formula; space group; system; functional; result
MoGaCa2O6; P2_1/c, monoclinic; Ga_Mo–Mo_Ga double antisite, charge: 0; ML-r2SCAN+U; energy to exchange two nearby atoms 0.33 eV
monolayer HfS2 on NbC(100); -; -; ML-r2SCAN+rVV10; unrelaxed work of separation 0.94 J/m²
Ru2Y(111) slab; Fd-3m, cubic; -; ML-r2SCAN; work function 2.64 eV
Mn3BaS4; Pc, monoclinic; -; ML-HSE06; electronic permittivity 5.25